Estimated by a model fitted to DFT

a H-phase Ti₂AlN(10-10)/tetragonal TiSb₂(101) junction was studied in ML-r²SCAN+rVV10, where its work of separation equals 1.7 J m⁻². Within ML-r²SCAN+rVV10, Pm-3m YMg(110) on R-3m Bi4Se3(0001) is found to have a work of separation of 2.3 J m⁻².